Learned estimates of DFT results for possibly hypothetical materials (not first-principles results)

Formula  Space group  System  Theory  c-axis lattice thermal conductivity [W/(m·K)]
CdZn4Te4S  Imm2  at 300 K  ML-r²SCAN+rVV10  7.3